Estimates for ideal, clean interfaces

{"formula": "R-3m RbTbS2(0001) on C2/c LaNbO4(22-1)", "xc": "ML-predicted r2SCAN+rVV10", "ideal work of separation (W_sep) [J m-2]": 0.26}
{"formula": "Na(110) on CaMoO4(112) (scheelite structure)", "xc": "ML-predicted r2SCAN+rVV10", "remark": "this method failed a lab check: a work of adhesion's change between two substrates", "separation work [J m-2]": 0.71}